Within ML-DFT (r2SCAN), the (0001) surface of Sc7U8N16 [P-3m1] is found to have a vacuum work function of 3.9 eV. Within ML-DFT (r2SCAN), a (103)-oriented Rh2LiGe2 surface [I4/mmm] is found to have a vacuum work function of 4.5 eV. The (0001) surface of Ti3O [R-3c] was studied in ML-DFT (PBEsol), where its vacuum work function equals 4.4 eV. Within ML-DFT (r2SCAN), a (211)-oriented AlPt2Er surface [Pnma] is found to have a vacuum work function of 4.0 eV.